Estimates, from a fitted model

# ML-estimated band gap [electronvolts]; ML-estimated volume per atom [Å³/atom]; ML-estimated thermal conductivity k [W/(m K)]; ML-estimated highest zone-centre phonon frequency [cm⁻¹]
BaWSe4 (P2/c) = 1.49 30.1 1.01 313
Li0.75Na0.25AlO2 = 7.08 10.87 4.59 872
CsTlSe3 = 1.51 33.7 0.383 236
Rb0.08Cs0.92Cl = 7.99 36.1 0.69 121
BaRbAsS4 = 2.93 28.8 0.99 449
Ni0.85Cu0.15O = 2.76 9.22 11.3 544
CdCo3(TeCl2)2 = 2.21 23.9 1.33 329
GaAs0.99Bi0.01 = 1.29 22.8 24.1 270